Approximate values: calculated results with some random noise added.

As for interstitial S in the amorphous film of an a-Ti0.50Si0.50/Si contact (site 2, 1 Ti and 4 Si neighbors, sample 1), the electron Schottky barrier shift Δφ_Bn with approximate r2SCAN (VASP, relaxed, force limit: 0.02, k points: 4) comes out at about -0.12 eV.
Evaluating the dopant energy at the interface relative to that in bulk In0.5Ga0.5P for Sn in place of Al, Ga or In at the interface of In0.5Al0.5P on In0.5Ga0.5P(001) (1.55×10¹⁴ per cm²) with approximate r2SCAN gives about -0.01 eV.
For the copper interstitial at the interface between InAs and the GaSb(001) substrate (1.33 x 10^14 cm^-2), we find the approximate HSE06 energy of an interstitial in bulk GaSb relative to the main interface site to be about 0.05 eV.
According to approximate r2SCAN, the dopant energy at the interface relative to that in bulk GaP for Cu (interstitial) at the boundary between the GaP layer and the underlying Si(001) (1.69 x 10^14 cm^-2) equals -0.75 eV.
According to approximate r2SCAN, the trap level E_t − E_v (+1/0) for an Al dopant on a Zr site adjacent to a Ca dopant on a Zr site in baddeleyite (ZrO2) (remark: the host may rearrange around Al_Zr–Ca_Zr(+1); a lower state of Al_Zr–Ca_Zr(+1) may be missing; the host may rearrange around Al_Zr–Ca_Zr(0)) equals about -0.91 eV.
Result for Pd13Te3(100)/AgInO2(01-12) (remark: this method failed a lab check: a barrier's change between two metals on one substrate), approximate r2SCAN+rVV10 with HSE06 band edges level, electron Schottky barrier: 0.04 eV.
Approximate r2SCAN with HSE06 band edges electron Schottky barrier for Sn/CdZnTe2(110) (remark: this method failed a lab check: a barrier's change between two contacts on one III–V crystal; this method failed a lab check: a barrier's change between two nitrides or other such compounds on Si or Ge): about 1.0 eV.
For the E_mig within the (0 0 1) plane for La migration by the interstitial mechanism in InGaAs2 (P-4m2, ordered zinc-blende, charge +3), the approximate r2SCAN value is 0.9 eV.
The value we adopt for the approximate r2SCAN with HSE06 band edges electron Schottky barrier of ScNi5/BeTe(001) (remark: this method failed its lab check) is 1.55 eV.
If you need the shift in band alignment of In0.5Al0.5As with respect to In0.5Ga0.5As for nitrogen occupying the arsenic site at the boundary between the In0.5Al0.5As layer and the underlying In0.5Ga0.5As(001) (1.44 x 10^14 cm^-2), approximate r2SCAN gives 0.00 eV.
The approximate r2SCAN data give the three-dimensional migration energy for migration of the Sn interstitial in garnet Y3Al5O12 (2+ charge state) as about 0.8 eV.
Approximate HSE06 predicts the E_bind (neutral pair from neutral constituents, > 0 is attractive) for a vacancy on the Ca sublattice adjacent to H in an interstitial position in fluorite CaF2 (remark: the host may rearrange around v_Ca(0)) to be 5.87 eV.
The approximate r2SCAN E(Ga site, 2nd In0.5Ga0.5As atomic layer) − E(main interface site) for substitutional Sn on the Ga or In site at the In0.5Ga0.5As/InP(001) heterointerface (1.43 x 10^14 cm^-2) is 0.07 eV.
